Machine-learning estimates, not calculations

ML-estimated HSE06 run on AlN in P63mc, boron migration by the interstitial mechanism, wurtzite, charge +1 finished: migration energy = 1.31 eV
estimated HSE06 run on InP in F-43m, migration of interstitial He, zinc-blende, charge +2 finished: rate-limiting migration barrier = 1.13 eV